Estimates for ideal, clean interfaces

bcc K(111) on a hexagonal AgCoO2(0001) substrate was studied in ML-r2SCAN+rVV10 (remark: this method failed a lab check: work of separation), where its work of interfacial separation equals 2.19 J m-2.